Estimates from a network trained on simulations (not calculations)

When S-Ti glass (9 at.% Ti, balance S) is calculated with ML-r²SCAN+rVV10 (remark: a learned potential made the glass), the energy of formation is -0.18 eV/atom.
When amorphous Al49Te22Ti20Cu9 oxide is calculated with ML-r²SCAN+rVV10 (remark: a learned potential made the glass), the energy of formation is -2.59 eV/atom.
When amorphous In42Hf30Mo15W13 oxide is calculated with ML-r²SCAN+rVV10 (remark: a learned potential made the glass), the energy of formation is -2.54 eV/atom.
We ran ML-r²SCAN on amorphous Ti63Ca15Si18W4 (remark: a learned potential made the glass) and found that its energy of formation is -0.11 eV/atom.
We ran ML-r²SCAN on non-crystalline Au-Si-Ti (32 at.% Si and 28 at.% Ti, balance Au) (remark: a learned potential made the glass) and found that its energy of formation is -0.31 eV/atom.
We ran ML-r²SCAN+rVV10 on AlWBON glass (22 at.% Al, 9.9 at.% W, 6.1 at.% B, 42.8 at.% O and 19.2 at.% N) (remark: a learned potential made the glass) and found that its energy of formation is -2.23 eV/atom.
We ran ML-r²SCAN+rVV10 on amorphous Si₀.₄₄C₀.₂N₀.₁₂H₀.₂₄ (1.944 g/cc) (remark: a learned potential made the glass) and found that its energy of formation is -0.06 eV/atom.
When silicon boron gallium oxide glass (B/(Si+B+Ga) = 0.22, Ga/(Si+B+Ga) = 0.17) is calculated with ML-r²SCAN+rVV10 (remark: a learned potential made the glass), the energy of formation is -2.70 eV/atom.
When Te-Ga-Si glass (22 at.% Ga and 10 at.% Si, balance Te) is calculated with ML-r²SCAN+rVV10 (remark: a learned potential made the glass), the energy of formation is -0.13 eV/atom.
When Se-Ge-In glass (25 at.% Ge and 5 at.% In, balance Se) is calculated with ML-r²SCAN+rVV10 (remark: a learned potential made the glass), the energy of formation is -0.21 eV/atom.
When amorphous Si60Sn40 oxide is calculated with ML-r²SCAN+rVV10 (remark: a learned potential made the glass), the energy of formation is -2.42 eV/atom.
When amorphous Hf62Co26Si12 oxide is calculated with ML-r²SCAN+rVV10 (remark: a learned potential made the glass), the energy of formation is -3.25 eV/atom.